ML-r²SCAN gives InTi on amorphous SiO2 (remark: a learned potential made the glass) an unrelaxed interfacial separation energy per unit area of 0.37 J m⁻².
ML-r²SCAN gives a-SiO2/(Zr,P)O_x/a-HfO2 (Zr:P = 75:25 in the interlayer) (remark: a learned potential made the glass; this method failed a lab check; the HfO2 is largely crystalline) a threshold voltage shift ΔV_th of -0.179 V.
ML-r²SCAN predicts that a neutral lead vacancy (VPb) in Y8Hf6Co6Pb9 (Fdd2, no. 43) (Pb-rich growth conditions) has a formation energy of 2.63 eV.
ML-r²SCAN predicts that Al5ZnSi (P4/mmm, no. 123) has a ΔE_f of 0.11 eV/atom.
ML-r2SCAN with HSE06 band edges predicts that Eu on α-Ga2O3(0001) (remark: this method failed a lab check) has an n-type barrier height of -0.03 eV.
ML-r²SCAN gives a-SiO2/(Ac,Li)O_x/a-HfO2 (interlayer with Ac:Li = 50:50 and 3.6×10¹⁴ cations cm⁻²) (remark: a learned potential made the glass; this method failed a lab check; the HfO2 is largely crystalline) a threshold voltage shift ΔV_th of -0.764 V.
ML-r²SCAN gives the N_O + O_N antisite pair in Y2O2(HfN2) (P-3m1, no. 164) (charge: 0) an energy cost of swapping two nearby atoms of 0.22 eV.
ML-r2SCAN+rVV10 gives melt-quenched amorphous La-Hf-O-N (cation ratio La:Hf = 67:33, N/(N+O) = 0.44) (remark: a learned potential made the glass) a gravimetric density of 7.20 g/cm³.
ML-r2SCAN with hybrid band edges gives amorphous ZrMgO3 on GaN (remark: a learned potential made the glass; this method failed a lab check) a ΔE_c (ZrMgO3 relative to GaN) of 1.53 eV.
ML-r²SCAN predicts that the (3-1-24) surface of Cs2Rb6Ag3Ge4Au (R3) has a surface energy per unit area of 0.25 J m⁻².
ML-r2SCANh predicts that Tm2InAgS5 (Pna21, no. 33) has a total (electronic + ionic) dielectric constant of 15.1.
ML-r²SCAN gives BaZnGa2Al (I-4m2, no. 119) a ΔE_f of -0.43 eV/atom.